Estimates for ideal, clean interfaces

Pnma Ca3SiO(100) on F-43m ZnS(110) | ML-predicted r²SCAN+rVV10 | ideal work of separation 1.3 J/m²
TaSi₂(0001) deposited on AlGaAs₂(100) [zincblende (110)] | ML-predicted r²SCAN+rVV10 (remark: this method failed a lab check: work of separation) | ideal work of separation 1.7 J/m²
IrGe(001) deposited on wurtzite CuI(101̄0) | ML-predicted r²SCAN+rVV10 (remark: this method failed a lab check: work of separation) | ideal work of separation 1 J/m²
IrO₂(110) deposited on ZrS(001) | ML-predicted r²SCAN+rVV10 | ideal work of separation 2.8 J/m²
NaCl(110) deposited on KTaO₃(110) | ML-predicted r²SCAN+rVV10 | ideal work of separation 0.9 J/m²
TiSi(210) deposited on PdCoO₂(0001) | ML-predicted r²SCAN+rVV10 | ideal work of separation 4.8 J/m²
Li(110) deposited on YGe₃(010) | ML-predicted r²SCAN+rVV10 | ideal work of separation 2.2 J/m²
Ce(111)/Li-terminated LiAlO₂(101) | ML-predicted r²SCAN+rVV10 (remark: this method failed a lab check: a work of adhesion's change between two substrates) | ideal work of separation 1.1 J/m²
Nb₂C(100) deposited on Ti₆O(101̄0) | ML-predicted r²SCAN+rVV10 | ideal work of separation 4.7 J/m²
ZrRh₃(100) deposited on InN(101̄0) | ML-predicted r²SCAN+rVV10 (remark: this method failed a lab check: work of separation) | ideal work of separation 3 J/m²
CuAu(101)/LiAlO₂(100) | ML-predicted r²SCAN+rVV10 (remark: this method failed a lab check: a work of adhesion's change between two substrates) | ideal work of separation 0.5 J/m²
PdCoO₂(011̄2) deposited on Pt₃Si(110) | ML-predicted r²SCAN+rVV10 | ideal work of separation 2.2 J/m²
Os(0001) deposited on K₂PdCl₆(100) | ML-predicted r²SCAN+rVV10 (remark: this method failed a lab check: work of separation) | ideal work of separation 0.5 J/m²
WTe₂(001) deposited on SrBi₂O₄(100) | ML-predicted r²SCAN+rVV10 (remark: this method failed a lab check: work of separation) | ideal work of separation 0.3 J/m²
Pd₃Sn(100) deposited on BiInO₃(110) | ML-predicted r²SCAN+rVV10 (remark: this method failed a lab check: work of separation) | ideal work of separation 1 J/m²
TaS₃(101̄) deposited on LaPb₃(110) | ML-predicted r²SCAN+rVV10 | ideal work of separation 1 J/m²
Co₂MnAl(111) deposited on YbIn(111) | ML-predicted r²SCAN+rVV10 | ideal work of separation 3 J/m²
I4/mmm HfH2(101) on I41/amd Sn(101) | ML-predicted r²SCAN+rVV10 | ideal work of separation 1.9 J/m²
Fm-3m CrN(100) on I-42d MgSiAs2(101) | ML-predicted r²SCAN+rVV10 | ideal work of separation 1 J/m²
FeNi(101) deposited on monoclinic Ga₂O₃(100) | ML-predicted r²SCAN+rVV10 (remark: this method failed a lab check: work of separation) | ideal work of separation 1.1 J/m²
NiSi(001) deposited on ZnTe(110) | ML-predicted r²SCAN+rVV10 (remark: this method failed a lab check: work of separation) | ideal work of separation 0.9 J/m²
Ti₆Ge₅(011) deposited on SnS(100) | ML-predicted r²SCAN+rVV10 (remark: this method failed a lab check: work of separation) | ideal work of separation 1.7 J/m²
TiAlN₂(001) [rock salt (100)] deposited on Nb₅Te₄(110) | ML-predicted r²SCAN+rVV10 | ideal work of separation 1 J/m²
BaO₂(110) deposited on Y₆WO₁₂(112̄0) | ML-predicted r²SCAN+rVV10 | ideal work of separation 1.1 J/m²
P4/mmm CoPt(001) on Fd-3m HfMo2(100) | ML-predicted r²SCAN+rVV10 | ideal work of separation 5.3 J/m²
LiF(100) deposited on SrBi₂O₄(100) | ML-predicted r²SCAN+rVV10 | ideal work of separation 0.3 J/m²
ThIr₅(0001) deposited on BaHCl(001) | ML-predicted r²SCAN+rVV10 (remark: this method failed a lab check: work of separation) | ideal work of separation 0.8 J/m²
HoTl(110) deposited on AlInN₂(100) [wurtzite (11-20)] | ML-predicted r²SCAN+rVV10 (remark: this method failed a lab check: work of separation) | ideal work of separation 2.2 J/m²
Fm-3m TaN(100) on I4/mmm Ba2ZrS4(001) | ML-predicted r²SCAN+rVV10 (remark: this method failed a lab check: work of separation) | ideal work of separation 1 J/m²
Ba₂NF(0001) deposited on Ba₂HfS₄(110) | ML-predicted r²SCAN+rVV10 | ideal work of separation 1 J/m²
Rh(111)/ZrSi(111) | ML-predicted r²SCAN+rVV10 (remark: this method has passed no lab check, and failed one on pairs that react) | ideal work of separation 4.4 J/m²
Sn(110) deposited on Tm₂O₂S(011̄1) | ML-predicted r²SCAN+rVV10 (remark: this method failed a lab check: work of separation) | ideal work of separation 0.8 J/m²